crystal & space group & case & method & remark & result \\
\hline
P$_{31}$Y$_{13}$Si$_{11}$Te$_{45}$ glass & - & - & ML-r2SCAN+rVV10 & a learned potential made the glass & formation energy per atom -0.27 eV/atom \\
amorphous Ge26As10Se34Te30 & - & - & ML-r2SCAN+D3 & a learned potential made the glass & formation energy per atom -0.03 eV/atom \\
BaCr$_2$O$_8$Tl$_2$ & C2/c & temperature: 300 K & ML-r2SCAN+U & - & isotopically pure κ$_{ph}$ 0.54 W/m-K \\
Ga$_{26}$IrN$_{27}$ & Cm & - & ML-r2SCAN+rVV10 & - & incompressibility 198 GPa \\
Ga$_2$AsSb(001)–ZrRu$_2$ interface & - & - & ML-DFT (r2SCAN) & - & interface energy E$_{int}$ 0.37 J m-2 \\
amorphous Si53La33Y14 oxynitride with 30% N & - & - & ML-hybrid DFT (HSE06) & a learned potential made the glass & estimated E$_{gap}$ (incl. tail states) 4.29 eV \\
monolayer TiS3 on Pd(100) & - & - & ML-r2SCAN+rVV10 with HSE06 band edges & this method failed a lab check & φ$_{Bn}$ 0.30 eV \\
MnNiP2 & Pmn21 & - & ML-DFT (r2SCAN) & - & free-carrier plasma frequency 3.03 eV \\
Sb$_{57}$P$_8$Te$_{29}$S$_6$ glass & - & - & ML-r2SCAN+rVV10 & a learned potential made the glass & formation energy per atom 0.05 eV/atom \\
Ag$_{17}$Mg$_8$Sn$_6$ & R$\bar{3}$m & - & an ML model of the bands' velocities (r2SCAN, with PBEsol's spin-orbit correction) & - & r2SCAN plasma frequency 4.24 eV \\
Rb3SbS4 & I-43m & - & ML-r2SCAN+rVV10 & - & effective mass of holes 2.86 m_0 \\
Cd0.25Mg0.75Se0.75Te0.25/Hg0.25Mg0.75Se on In0.25Al0.75As(001) & - & - & ML-HSE06 + SOC & this method failed a lab check & band offset CBM(Hg$_{0.25}$Mg$_{0.75}$Se) − CBM(Cd$_{0.25}$Mg$_{0.75}$Se$_{0.75}$Te$_{0.25}$) -0.57 eV \\